Q: What does ML-r2SCAN give for Zr2InC (R3m)?
A: The interband ε2 (0.5 eV) is 26.1.